Surrogate-model predictions for possibly hypothetical materials (not first-principles results).

| compound | symmetry | method | hole polaron effective mass [m_0] |
|---|---|---|---|
| Hf2Mg5AsN5 | Pca21 | ML-r²SCAN | 1.2 |